Neural-network predictions for materials that may not exist.

[ML-r2SCAN + spin-orbit coupling] SrAgSBr (R-3m): k-linear conduction-band spin-splitting coefficient = 0.0000 eV Å